Estimates from a network trained on simulations for possibly hypothetical materials.

Crystal, Symmetry, Case, Theory, Remark, Result
amorphous B47Hf29Ge16Si8 oxide, -, -, ML-r²SCAN+rVV10, a learned potential made the glass, density 4.6 g/cm³
Al4Si3O12, "I4122, no. 98", -, ML-DFT (r2SCAN), -, static dielectric constant 8
ZnO/In0.1875Ga0.8125N on In0.1875Al0.8125N(10−10), -, -, ML-HSE06 + SOC, this method failed a lab check, electron barrier from the first layer into the second -0.1 eV
LiSr2CN2Br3, "P-1, no. 2", -, ML-hybrid DFT (HSE06), -, electronic permittivity 3.1
Pt12Cu2In2MgSm, "P6/mmm, no. 191", -, ML-DFT (r2SCAN), -, bulk modulus 189 GPa
non-crystalline HfPbOx (Hf:Pb = 97:3), -, -, ML-r²SCAN+rVV10, a learned potential made the glass, formation energy -3.7 eV/atom
BeNaKH4, "P21/m, no. 11", -, ML-DFT (r2SCAN), -, formation energy -0.3 eV per atom
La2Rh4Zn3, Cmce, -, ML-DFT (r2SCAN), -, estimated band gap 0.0 eV
Ca6Zn3PtS2O17, P-1, -, ML-DFT (r2SCAN), -, formation energy -2.2 eV per atom
Al5Cu3As2Se6, "I-43m, no. 217", (100)-oriented surface, ML-r²SCAN+rVV10, -, ionization energy 5.1 eV
CdHgO2, "R-3m, no. 166", H_{i} center, ML-DD-RSH-CAM, further charges may be stable, transition level above valence band (+1/0) 2.7 eV
InScNd2O6, "P31m, no. 157", (11-23)-oriented surface, ML-r²SCAN+rVV10, 4f levels left out, ionization energy 5.9 eV